ML-r2SCAN meta-GGA gives SrLa$_{3}$ [R$\bar{3}$m, rhombohedral] an intraband plasma frequency of 2.19 eV.
ML-r2SCAN meta-GGA predicts that the point defect V$_\text{Co}^{0}$ in CoAs [Pnma, orthorhombic] (Co-rich chemical potentials) has a ΔE$_{f}$ of 0.51 eV.
ML-r2SCAN meta-GGA gives P and Ta on each other's sites in Ta2P [Pnma] (charge: 0) an energy cost of swapping two nearby atoms of 4.39 eV.
ML-r2SCAN meta-GGA predicts that a solid solution of niobium in tungsten at a temperature of 800 K has a free energy of solute segregation to grain boundaries of -0.30 eV.